Machine-learning estimates, not calculations

| formula | method | remark | interfacial work of separation [J m-2] |
|---|---|---|---|
| P63/mmc Ru(0001)/F-43m CdTe(111)B stack | estimated r²SCAN+rVV10 | this method failed a lab check: work of separation | 2.15 |